Estimates, from a fitted model

Table. ML-estimated fundamental band gap [eV].
InP0.83Sb0.17 = 0.95
BBi3MoO9 = 2.69
Sn15Si25.22Ge0.78 = 0.85
BiI0.78Br0.22 = 0.20
BaCs1.9K0.1GeS4 = 3.63
Zr0.95Ti0.05O2 = 4.66
AgScSe3Sr = 1.77
C4H19Na19Hg7N4Se19 = 2.16